Estimated by a model fitted to DFT

cubic diamond (C), Sb(C)–Sn(C) center | estimated DFT-HSE06 | binding energy Eb (neutral pair from neutral constituents, positive = bound) -3.4 eV
wurtzite AlN (space group P63mc), As on Al's site next to Ba on Al's site | estimated DFT-HSE06 (remark: shallow levels aren't counted) | (+3/+2) defect level above the top of the valence band 0.14 eV
zinc-blende SiGe, Al(Ge)–S(Ge) center, ordered alloy | surrogate DFT-HSE06 (remark: shallow levels aren't counted) | (+1/0) defect level above the top of the valence band 0.86 eV
diamond-cubic Ge (space group Fd-3m), Cl on Ge's site next to Te on Ge's site | ML-DFT-HSE06 | binding energy Eb (Cl(Ge)′ + Te(Ge)•• + e⁻ ⇌ (Cl(Ge)–Te(Ge))×, positive = bound) 1.97 eV
wurtzite GaN (space group P63mc), As on N's site next to Cl on N's site | ML-predicted DFT-HSE06 | binding energy Eb (As(N)× + Cl(N)× ⇌ (As(N)–Cl(N))×, positive = bound) 0.15 eV
θ-Al2O3 (space group No. 12), S(i) diffusion, q=+2 | ML-estimated DFT-r2SCAN | migration barrier 0.78 eV
m-HfO2, F(O)–Li(i) center | surrogate DFT-HSE06 (remark: shallow levels aren't counted) | (0/−2) defect level above the top of the valence band 5.61 eV
monoclinic ZnGaInO4 (space group No. 10), Ag(Zn)–B(In) center, ordered alloy | ML-estimated DFT-HSE06 (remark: shallow levels aren't counted) | (0/−1) defect level above the top of the valence band 1.18 eV